Machine-learning estimates for known or invented materials (not first-principles results).

[ML-r2SCAN] LaNiZnN in P4/nmm (remark: probably metallic, and in good metals electrons carry most of the heat): minimum lattice thermal conductivity = 0.9 W/(m K)
[ML-r2SCAN] tetragonal Ti2NiRh in No. 123 (remark: probably metallic, and in good metals electrons carry most of the heat): minimum lattice thermal conductivity = 1.0 W/(m K)